Estimated by a model fitted to DFT

With ML-HSE06 hybrid DFT, we obtain for the Mg-Si pair (Mg$_{\mathrm{In}}$–Si$_{\mathrm{O}}$) in c-In$_2$O$_3$ (remark: shallow levels aren't counted) a (+5/+3) thermodynamic transition level below the conduction band edge of 0.73 eV.

With surrogate HSE06 hybrid DFT, we obtain for the Cl-Mg pair (Cl$_{\mathrm{As}}$–Mg$_{\mathrm{Ga}}$) in gallium arsenide (GaAs) (remark: shallow levels aren't counted) a (+1/-1) thermodynamic transition level below the conduction band edge of 0.12 eV.

Calculations on the Ag-F pair (Ag$_{\mathrm{Hf}}$–F$_{\mathrm{i}}$) in monoclinic HfO$_2$ (P2$_1$/c) with ML-estimated HSE06 hybrid DFT (remark: shallow levels aren't counted) yield a (0/-1) thermodynamic transition level below the conduction band edge of 4.78 eV.

Calculations on Te on O's site next to W on Ge's site in α-quartz GeO2 (P3121) with ML-HSE06 hybrid DFT (remark: shallow levels aren't counted) yield a (+1/0) thermodynamic transition level below the conduction band edge of 2.02 eV.